Rough figures, taken from calculations and perturbed at random.

For a system consisting of the Pnma SrSnO3 (001)/P-4m2 Ga2AsP (100) [zincblende (110)] heterointerface, the approximate r2SCAN+rVV10 with HSE06 band edges valence offset (film less substrate) is -3.16 eV.
For a system consisting of C in place of Ge or Si at the interface of Si0.5Ge0.5 on Si(110) (1.19×10¹⁴ per cm²) (remark: the alloy is an ordered stand-in), the approximate HSE shift of the band offsets (Si0.5Ge0.5 less Si) is 0.0 eV.
We report the approximate r²SCAN activation energy of diffusion for migration of the W_Al–V_Al pair in aluminum (Al) as about 3.30 eV.
The approximate r²SCAN result for the upper bound on the migration barrier (in all three dimensions) of migration of the Zn_Ta–V_Ta pair in WC-type tantalum nitride is about 4.61 eV.
For migration of the S_O–V_O pair in wurtzite beryllium oxide (net charge 0) (remark: At the highest saddle the closed shell isn't the lowest electronic state), the approximate HSE top of the highest hop in which the guest moves is 4.49 eV.
The conduction offset (film less substrate) obtained with approximate r2SCAN+rVV10 with HSE06 band edges for the I4/mmm SrO2 (001)/P-3m1 Hf2N2S (01-11) heterointerface is about 0.37 eV.
The approximate HSE data give the binding energy (positive if they attract) (Fermi level at mid-gap) for Hf on La's site next to Hf on La's site in hexagonal La2O3 (P-3m1) as 0.13 eV.
With approximate r2SCAN (VASP, unrelaxed, k points: 4), the shift of the electron barrier for Ga for Si in plane 4 (site 1, with 4 Si as neighbours) at a contact of amorphous Ti0.33Si0.67 on Si, sample 1 is 0.63 eV.
The electron barrier for W(110) on PbF2(110) (fluorite structure), according to approximate r2SCAN+rVV10 with HSE06 band edges, is about 2.08 eV.
In approximate HSE06 with spin–orbit coupling, the electron barrier from the first layer into the second associated with the interface of In0.1875Al0.8125As0.5P0.5 with Al0.1875Ga0.8125As, coherently strained to (001)-oriented GaAs is about 0.16 eV.
The short answer is that the approximate HSE binding energy (positive if they attract) (between neutral defects) for Hf-site Ca neighboring Hf-site Ca in monoclinic hafnium oxide (remark: the host may rearrange around Ca_Hf–Ca_Hf(0); the host may rearrange around Ca_Hf(0)) is 0.24 eV.
Note on migration of the O_Si–V_Si pair in 3C-silicon carbide (net charge 0, unpaired electrons: 2) (remark: The search reached its limit of time before it had tried every likely hop, so a lower path is likelier than usual; In r2SCAN the search met a form with two or more host atoms on other elements' sites, 4.7 eV under the path's top; The r2SCAN search in 128 sites also met a path whose top is at only about 6.1 eV; If the spin changes on the way, to 0 unpaired electrons, the barrier in r2SCAN could be as low as 4.90 eV, or lower if opposite spins part; If the spin changes on the way, to 0 unpaired electrons, the barrier in HSE06 could be as low as 5.23 eV, or lower if opposite spins part; In r2SCAN, in the smaller cell, this record's own spin lies at only 5.03 eV at the highest saddle of the path with 0 unpaired electrons): top of the highest hop in which the guest moves with approximate HSE is 7.57 eV.
The binding energy (positive if they attract) (between neutral defects) for Hf-site Si neighboring Hf-site Sc in o-hafnium oxide (Pca2_1), according to approximate HSE, is 0.90 eV.
Our approximate HSE estimate of the metastable transition level below conduction band (-1/-2) for Hf-site Y neighboring Hf-site Al in ferroelectric orthorhombic hafnium oxide is about 5.07 eV.
